Within ML-r2SCAN on a learned potential's paths, Y migration by the interstitial mechanism in YAsO4 in I41/amd (charge: 2, path: the easiest) is found to have a migration energy barrier of 1.3 eV.

Within ML-r2SCAN+rVV10, a-InSnZrGaO$_x$ (In:Sn:Zr:Ga = 47:24:15:14) (remark: a learned potential made the glass) is found to have a ρ of 6.4 g/cm3.

a-W–Si–C (10 at.% W, 68 at.% Si and 22 at.% C, ρ = 2.530 g/cm³) was studied in ML-r2SCAN meta-GGA (remark: a learned potential made the glass), where its static relative permittivity equals 18.

the BN(0001) (P6$_3$/mmc)/HfGeTe$_4$(010) (Cmc2$_1$) interface was studied in ML-r2SCAN+rVV10 with HSE06 band edges, where its valence-band offset (BN minus HfGeTe$_4$) equals -2.1 eV.